Machine-learning estimates, not calculations

m-HfO2, Nb_Hf-F_i by surrogate HSE (remark: shallow levels aren't counted) → (0/-) charge transition level above the VBM 3.97 eV